Surrogate-model predictions

Formula; Theory; Interfacial work of separation [J/m^2]
L12 ThRh₃(110) grown on tetragonal Ta₂Ni(110); ML-r2SCAN+rVV10; 5.82